Estimates, from a fitted model

For each compound: ML-estimated forbidden gap [eV]; ML-estimated volume per atom [Å³ per atom]; ML-estimated shear modulus G [gigapascals]
Ho0.9Eu0.1HO 2.27 12.5 59
KHo2Ag3Se5 1.78 25 22.8
LiTl3O4 1.79 15.0 24.1
W0.6Sn0.4Se2 0.95 23 21.8
SnTeO 0.90 23 18.8
Ag2GeTeS6 (R3) 1.98 23 11.9
Ho2Be2SiSe7 (P-42_1m) 2.37 22 30.3
Be6P7 1.38 13.4 82
Ba1.94Cs0.06InSbSe5 1.95 30 19.4
Al0.4Ga0.6As0.3P0.7 2.20 21 49.2
Cu0.78In0.7Ga0.3Se2 1.24 24 22.4
KAg3S2 1.29 22 14.4
Na2Ti2Cd3S8 2.12 23 16.2
Pb0.4Ca0.3Sr0.3Mo0.95Mn0.05O4 2.97 14.2 31.3
Ba2NdTaO6 4.36 15.8 59
Ba0.98Ca0.02ZnSO 3.84 19.4 36.8
Lu(InO2)3 3.29 13.2 66
YbCu0.1Ag0.9S2 2.03 21 23.4
Ba2Na0.24Tl2.76P7O21 5.35 15.4 21.6
Y2Ti2Te2O5 0.61 17.2 34.9
Li5ClO6 6.44 9.4 30.9
Zn3AsN 0.83 14.7 53
Al0.41Ga0.59P (P6_3mc) 2.37 20 51
TaSm3O7 4.34 13.9 79
CsSb0.5P0.5O5H4 (P-1) 5.09 12.7 11.1
Sb12VO20 2.65 16.1 22.9
Cs2NaFeI1.8Cl4.2 2.22 32 7.6
Al0.45Cd0.7Sb0.3S0.55 1.42 25 20.6
CdAg2SnSe4 1.05 27 13.1
CsGdAl6Cd3S14 3.39 24 19.1
Sm4TaBi3S6O7 1.38 18.5 40.8
Hg3As0.85P0.15ClO4 2.92 16.5 17.3